Surrogate-model predictions for real and hypothetical materials (not calculations).

Calculations on MgSiO₂(TeO₃) (C2/c, #15) with ML-r2SCAN+rVV10 yield a distance to the next conduction band of 0.27 eV. Calculations on LuCd₆Sb₆As₃I₆ (C2/c, #15) with ML-r2SCAN+rVV10 yield a distance to the next conduction band of 0.26 eV. With ML-r2SCAN+rVV10, we obtain for BaSb₂Te₄ (Fdd2, #43) a distance to the next conduction band of 0.09 eV. Calculations on CaTc2O7 (P-1) with ML-DFT-r2SCAN yield a distance to the next conduction band of 0.06 eV.